Output of a DFT surrogate for known or invented materials (not calculations):

According to ML-DFT-r2SCAN, the (20-1) surface of Li2HfSe3 in C2/m has a surface energy σ of 0.4 J/m².

According to ML-r²SCAN+rVV10, a (110)-oriented surface of NiMg6Te2 in Fm-3m has a surface energy σ of 0.6 J/m².

At the ML-DFT-r2SCAN level, a (10-14)-oriented surface of AlCu3Mg2 in R-3m shows a surface energy σ of 1.5 J/m².

According to ML-r²SCAN+rVV10, a (11-24)-oriented surface of Rb2B2As2O in P63/mmc has a surface energy σ of 0.5 J/m².

According to ML-DFT-r2SCAN, a (100)-oriented surface of SnNiF4 in I4/mcm has a surface energy σ of 0.3 J/m².

According to ML-DFT-r2SCAN, a (013)-oriented surface of LaPd4Ge6Au2 in Immm has a surface energy σ of 0.9 J/m².

According to ML-DFT-r2SCAN, a (001)-oriented surface of Sc2B3Al2Si2 in P4/mmm has a surface energy σ of 1.2 J/m².

At the ML-DFT-PBEsol level, a (221)-oriented surface of Sn4Pd5Mg4 in P-43m shows a surface energy σ of 1.1 J/m².